Estimates from a network trained on simulations

Crystal; Space group; Functional; Remark; Maximum zone-center phonon frequency (no LO-TO splitting) [cm⁻¹]
Ba2Sr3V5Cr7O27; Pmma; ML-r2SCAN+U; without LO-TO splitting; 833
B3Cu4La2O11; Immm, No. 71; ML-r2SCAN+U; without LO-TO splitting; 1316